# Surrogate-model predictions for known or invented materials (not first-principles results)

[ML-r2SCAN] Ti2FeSn2BO12 (P212121), (021) surface, from the bulk band edges: VBM depth below vacuum = 7.71 eV